All results below come from a machine-learned surrogate that estimates what the named method would give; none is a calculation or measurement. Some random noise has been added.

At the ML-predicted HSE06 level, the binding energy E$_b$ (positive means attraction) for neutral pair from neutral constituents for a pair made of an Al interstitial defect and a Mn interstitial defect in zinc-blende gallium arsenide (F$\bar{4}$3m, no. 216) is about 1.47 eV.
Turning to Te at the N position next to S at the N position in wurtzite gallium nitride, the ML-predicted HSE06 association energy for neutral defects (> 0 is attractive) amounts to 0.26 eV.
Q: What is the ML-predicted HSE06 binding energy of the complex for neutral defects (positive means attraction) for the complex formed by molybdenum in an interstitial position and vanadium in an interstitial position in bixbyite In2O3? A: about 1.64 eV.
As for a complex of substitutional tantalum on the gallium site and a platinum interstitial defect (Ta_{Ga}–Pt_{i}) in beta-gallium oxide, the binding energy (positive if they attract) (between neutral defects) with ML-predicted HSE06 comes out at 1.1 eV.
Question: For Cl_i-Cl_As in cubic gallium arsenide, what is the binding energy (positive if they attract) (between neutral defects) in ML-predicted HSE06? Answer: 2.58 eV.
